Ga30 K5 Pd2 Pt3 (P4/nmm, #129) by ML-DFT (r2SCAN) => G-modulus 22 GPa
Al1 Cu4 Si3 Y2 (P-4m2, #115) by ML-DFT (r2SCAN) => G-modulus 69 GPa
Au1 Ga1 P2 S6 (P2/c, #13) by ML-r2SCAN+rVV10 => G-modulus 13 GPa
Au4 Ge9 P3 Sr8 (C2/m, #12) by ML-DFT (r2SCAN) => G-modulus 34 GPa
Co3 V5 (I4/mcm, #140) by ML-DFT (r2SCAN) => G-modulus 89 GPa
Co3 Mg3 Sc2 (P-3m1, #164) by ML-DFT (r2SCAN) => G-modulus 38 GPa
La3NiHf (C2/m) by ML-DFT (r2SCAN) => G-modulus 16 GPa
F6 Mg1 Rh1 (R-3, #148) by ML-DFT (r2SCAN) => G-modulus 31 GPa